Machine-learning estimates, not calculations

ML-estimated r2SCAN+rVV10 predicts that a film of FeNi (001) on Hf3Si2 (110) has a work of separation of 4.44 J/m².
ML-estimated r2SCAN+rVV10 predicts that a film of IrSi (101) on Mn2Au (001) has a work of separation of 3.55 J/m².
ML-estimated r2SCAN+rVV10 gives a film of Ti2GaN (0001) on TiSi (110) a work of separation of 3.91 J/m².
ML-estimated r2SCAN+rVV10 predicts that a film of Co2Si (101) on Rb2HgO2 (110) (remark: this method failed a lab check: work of separation) has a work of separation of 1.28 J/m².
ML-estimated r2SCAN+rVV10 gives a film of PaAs2 (001) on ZrTe2 (0001) a work of separation of 0.44 J/m².
ML-estimated r2SCAN+rVV10 gives R-3c Ni3C(01-12) on Pna21 BeSiN2(010) (remark: this method failed a lab check: work of separation) a work of separation of 2.9 J/m².
ML-estimated r2SCAN+rVV10 gives a film of ThNi2 (10-10) on V (100) a work of separation of 5.04 J/m².
ML-estimated r2SCAN+rVV10 gives a film of TaNi2 (110) on YGa2 (10-11) a work of separation of 3.14 J/m².